Estimates, from a fitted model

# ML-estimated Debye temperature of CuRh2Se3.73Te0.27: 147 kelvin
# ML-estimated Debye temperature of Zr2Lu2O7: 528 kelvin
# ML-estimated Debye temperature of Tl0.99Ag0.01TmS2 (R-3m): 226 kelvin
# ML-estimated Debye temperature of AgTe2: 157 kelvin
# ML-estimated Debye temperature of ErSb2Pd2: 191 kelvin
# ML-estimated Debye temperature of Ca6Zn2Si3C: 345 kelvin
# ML-estimated Debye temperature of Al4TlYb: 314 kelvin
# ML-estimated Debye temperature of Sn2LiS4: 234 kelvin